Approximate values from a learned model for materials that may not exist:

With ML-DFT-r2SCAN, we obtain for a neutral selenium monovacancy in Mg4 Mo6 O10 Se17 Ti2 (space group No. 2) a change in net magnetic moment per vacancy of -0.004 Bohr magnetons.
With ML-DFT-r2SCAN, we obtain for a neutral O vacancy in RbBaAsO4 (space group P212121) a change in net magnetic moment per vacancy of 0.000 Bohr magnetons.
Calculations on a neutral nitrogen monovacancy in Hf1 N2 W1 (space group No. 62) with ML-DFT-r2SCAN yield a change in net magnetic moment per vacancy of 0.002 Bohr magnetons.
With ML-DFT-r2SCAN, we obtain for a neutral oxygen monovacancy in Ba2 O8 Si2 Zr1 (space group No. 100) a change in net magnetic moment per vacancy of -0.003 Bohr magnetons.
Calculations on a neutral Mn vacancy in MnAl3Ni6Ru2 (space group P2) with ML-DFT-r2SCAN yield a change in net magnetic moment per vacancy of 3.744 Bohr magnetons.
With ML-DFT-r2SCAN, we obtain for a neutral Co vacancy in Zn2CoGa (space group Fm-3m) a change in net magnetic moment per vacancy of 1.235 Bohr magnetons.
With ML-r²SCAN+rVV10, we obtain for a neutral tellurium monovacancy in Bi1 La3 Te2 (space group No. 71) a change in net magnetic moment per vacancy of 0.004 Bohr magnetons.
Calculations on a neutral oxygen monovacancy in Ni2 O1 Rh1 (space group No. 123) with ML-DFT-r2SCAN yield a change in net magnetic moment per vacancy of 0.106 Bohr magnetons.
With ML-DFT-r2SCAN, we obtain for a neutral cadmium monovacancy in Cd1 N2 (space group No. 14) a change in net magnetic moment per vacancy of 0.000 Bohr magnetons.
Calculations on a neutral nitrogen monovacancy in C1 N1 Sn2 Ti4 (space group No. 164) with ML-DFT-r2SCAN yield a change in net magnetic moment per vacancy of 0.001 Bohr magnetons.
Calculations on a neutral aluminum monovacancy in Al1 Ru1 Sb1 (space group No. 64) with ML-r²SCAN+rVV10 yield a change in net magnetic moment per vacancy of -0.002 Bohr magnetons.
Calculations on a neutral oxygen monovacancy in Ga4 Hf3 O12 (space group No. 2) with ML-DFT-r2SCAN yield a change in net magnetic moment per vacancy of -0.001 Bohr magnetons.
Calculations on a neutral As vacancy in ThZr3As4 (space group C2/m) with ML-DFT-r2SCAN yield a change in net magnetic moment per vacancy of 0.003 Bohr magnetons.
With ML-r²SCAN+rVV10, we obtain for a neutral nitrogen monovacancy in N2 Ti1 Y2 (space group No. 164) a change in net magnetic moment per vacancy of 0.008 Bohr magnetons.
With ML-DFT-r2SCAN, we obtain for a neutral calcium monovacancy in Ag3 Ca2 In1 (space group No. 8) a change in net magnetic moment per vacancy of 0.002 Bohr magnetons.
With ML-DFT-r2SCAN, we obtain for a neutral thallium monovacancy in Mg7 S30 Sn8 Tl14 (space group No. 146) a change in net magnetic moment per vacancy of 0.442 Bohr magnetons.
With ML-DFT-r2SCAN, we obtain for a neutral Na vacancy in Na3SrO3 (space group P42/mnm) a change in net magnetic moment per vacancy of 0.606 Bohr magnetons.
With ML-DFT-r2SCAN, we obtain for a neutral nitrogen monovacancy in N3 P1 Zn2 (space group No. 36) a change in net magnetic moment per vacancy of 1.028 Bohr magnetons.
With ML-DFT-r2SCAN, we obtain for a neutral Ge vacancy in Hf6Cr2SiGeSe15 (space group I-4m2) a change in net magnetic moment per vacancy of -0.706 Bohr magnetons.
With ML-DFT-r2SCAN, we obtain for a neutral N vacancy in La2UN3 (space group Immm) a change in net magnetic moment per vacancy of 0.248 Bohr magnetons.
Calculations on a neutral sulfur monovacancy in Na1 Nb1 S2 (space group No. 194) with ML-DFT-r2SCAN yield a change in net magnetic moment per vacancy of 0.000 Bohr magnetons.
Calculations on a neutral calcium monovacancy in Au7 Ca4 Pd7 (space group No. 156) with ML-DFT-r2SCAN yield a change in net magnetic moment per vacancy of 0.001 Bohr magnetons.
Calculations on a neutral tellurium monovacancy in Ba5 La3 Te8 (space group No. 166) with ML-r²SCAN+rVV10 yield a change in net magnetic moment per vacancy of 0.006 Bohr magnetons.
Calculations on a neutral sulfur monovacancy in O3 Ru4 S1 (space group No. 166) with ML-DFT-r2SCAN yield a change in net magnetic moment per vacancy of 0.009 Bohr magnetons.
With ML-DFT-r2SCAN, we obtain for a neutral copper monovacancy in Cu2 Mo1 Te4 (space group No. 121) a change in net magnetic moment per vacancy of -0.001 Bohr magnetons.
With ML-DFT-r2SCAN, we obtain for a neutral rhodium monovacancy in Pb2 Rh1 Sc1 (space group No. 166) a change in net magnetic moment per vacancy of 0.003 Bohr magnetons.
Calculations on a neutral nitrogen monovacancy in C2 Ge4 N1 (space group No. 12) with ML-DFT-r2SCAN yield a change in net magnetic moment per vacancy of 0.006 Bohr magnetons.
Calculations on a neutral copper monovacancy in Cu2 Hg1 Se3 Sn1 Te1 (space group No. 8) with ML-DFT-r2SCAN yield a change in net magnetic moment per vacancy of 0.001 Bohr magnetons.
With ML-DFT-r2SCAN, we obtain for a neutral Ba vacancy in Ba4InGa (space group P4/mmm) a change in net magnetic moment per vacancy of 0.003 Bohr magnetons.
Calculations on a neutral Te vacancy in Mg4Ga6Te13 (space group I-43m) with ML-DFT-r2SCAN yield a change in net magnetic moment per vacancy of -0.002 Bohr magnetons.
With ML-DFT-r2SCAN, we obtain for a neutral carbon monovacancy in C2 Ir1 Y1 (space group No. 62) a change in net magnetic moment per vacancy of 0.001 Bohr magnetons.
Calculations on a neutral oxygen monovacancy in Al4 Fe3 Ni1 O16 P4 (space group No. 6) with ML-r²SCAN+U yield a change in net magnetic moment per vacancy of 0.000 Bohr magnetons.